Approximate values from a learned model for real and hypothetical materials:

Crystal; Symmetry; Method; Formation enthalpy [eV/atom]
orthorhombic Au2MoV8Ti4; Cmmm, No. 65; ML-r²SCAN; -0.13